# Learned estimates of DFT results

Compound; Space group; Theory; Remark; Estimated band gap [eV]
Dy3Y2BiTe9; P312; ML-hybrid DFT (HSE06); 4f levels left out; 1.70
AgTbSrS₃; P1̄, #2; ML-hybrid DFT (HSE06); 4f levels left out; 2.35
Y₃AsSe₃; I4₁32, #214; ML-hybrid DFT (HSE06); -; 1.13
Sr3Nb6F20; P-3m1; ML-hybrid DFT (HSE06); -; 2.07
CaTlI₃; Pnma, #62; ML-hybrid DFT (HSE06); -; 4.02
Nb₂GaTe₄; P2₁/c, #14; ML-hybrid DFT (HSE06); -; 0.00
SnAg₄Se₄; Cmcm, #63; ML-hybrid DFT (HSE06); -; 0.54
Yb3Na4As4; I-43m; ML-hybrid DFT (HSE06); -; 0.22
MoNa₂F₆; P4₂/mnm, #136; ML-hybrid DFT (HSE06); -; 2.31
Cs₄Si₂Ag₄AsS₁₀; Ibam, #72; ML-G0W0 with spin-orbit coupling; -; 1.58
TcH3C2O2N2; P-1; ML-hybrid DFT (HSE06); -; 3.38
NiPb₂F₆; P4₂/ncm, #138; ML-hybrid DFT (HSE06); -; 5.34
OsSiAsP; Pnma, #62; ML-DD-RSH-CAM with spin-orbit coupling; -; 1.08
Ho₃AsSeS; Cmmm, #65; ML-hybrid DFT (HSE06); 4f levels left out; 0.00
Cr₂Te₂Se; R3̄m, #166; ML-hybrid DFT (HSE06); -; 0.00
Ga₂LiNaSi₄O₁₂; C2, #5; ML-hybrid DFT (HSE06); -; 6.55
Mg₃Zn₃Ni₇Ge₆BRh₂; Cm, #8; ML-hybrid DFT (HSE06); -; 0.00
PtPrAm₂O₆; R3m, #160; ML-hybrid DFT (HSE06); 4f levels left out; 0.18
CH3Cl3Te; P21/c; ML-hybrid DFT (HSE06); -; 3.97
TaV3Co2S8; Pmn21; ML-hybrid DFT (HSE06); -; 0.75
scheelite-type samarium arsenate; -; ML-hybrid DFT (HSE06); 4f levels left out; 6.18
Nd2ScAlO6; P21/c; ML-hybrid DFT (HSE06); 4f levels left out; 6.16
Cu₂Ga₄Ti₂O₁₁; P4₃32, #212; ML-hybrid DFT (HSE06); -; 2.54
C₁₀H₁₀F₃MnN₂O; P1̄, #2; ML-hybrid DFT (HSE06); -; 3.65
In₂GeSe; I4̄2d, #122; ML-DD-r²SCANH with spin-orbit coupling; -; 0.40
CaSb₂Te₄; P4₂/mnm, #136; ML-hybrid DFT (HSE06); -; 0.64
CdLiF₃; Pnma, #62; ML-HSE06 with spin-orbit coupling; -; 6.13
SnAlCs₂F₇; P2/m, #10; ML-hybrid DFT (HSE06); -; 5.24
SnRb₈O₆; P6₃cm, #185; ML-hybrid DFT (HSE06); -; 2.52
TaCs₃Te₄; I4̄3m, #217; ML-DD-r²SCANH with spin-orbit coupling; -; 2.79
Bi₂MgO₄; Fd3̄m, #227; ML-GW (G₀W₀@r²SCAN); -; 3.30
InAlMg₄Na₃PSe₇; P2₁, #4; ML-hybrid DFT (HSE06); -; 2.99